Output of a DFT surrogate for materials that may not exist (not calculations).

Q: What does ML-r²SCAN give for triclinic Th2Mg3ZrN6 (space group P1, #1)?
A: The valence-band hole effective mass is 1.3 m0.

Task: estimate the ML-HSE result for interstitial oxygen in triclinic C22H36MnN6O12 (space group P-1, #2) (remark: further charges may be stable).
Answer: (0/-1) charge transition level above the VBM 1.9 eV

Task: estimate the ML-r²SCAN result for monoclinic La3MoO6 (space group C2, #5) (remark: without LO-TO splitting).
Answer: highest optical phonon frequency at Γ 571 cm-1

Task: estimate the ML-r²SCAN result for the HfSi/GaP(001) interface.
Answer: interfacial energy 0.8 J/m^2

Task: estimate the ML-r²SCAN result for crystalline Ti3ZrC4 in contact with HfO2, with 4.5 interfacial O atoms per nm² (remark: a learned potential made the glass).
Answer: unrelaxed work of adhesion 3.8 J/m^2

Q: What does ML-r²SCAN with HSE06 band edges give for a selenium antisite on the oxygen site in cubic ZrOSe (space group P213, #198) (Δμ at the growth limit of lowest defect ΔHf) (remark: further charges may be stable)?
A: The formation energy ΔEf with the Fermi level at the center of the bandgap is 2.0 eV.

Task: estimate the ML-r²SCAN with HSE06 band edges result for a magnesium-for-scandium substitution in cubic Sc4C3 (space group I-43d, #220) (Δμ at the growth limit of lowest defect ΔHf) (remark: further charges may be stable).
Answer: formation energy ΔEf with the Fermi level at the center of the bandgap 0.5 eV

Task: estimate the ML-r²SCAN with HSE06 band edges result for the ScSn2/InGaP2(110) interface (remark: this method failed a lab check).
Answer: n-SBH 0.7 eV